Estimates, from a fitted model

Columns: ML-estimated volume per atom [Å³]; ML-estimated indentation hardness [gigapascals]; ML-estimated Young's modulus [gigapascals]
BiHf2O6Rb is 14.49, 7.2, 180
O21Sr2Ta6Te2 is 14.05, 7.1, 160
Li0.9Cd0.01Mg0.04NbO3 is 10.73, 6.6, 160
AlInO5Zn2 is 11.44, 7.8, 170
Ge3Ir is 17.07, 6.3, 140
LiRe2 is 14.92, 7.0, 210
Zr6CAg2 is 19.69, 5.7, 140
KLi2PO4 is 11.90, 2.93, 71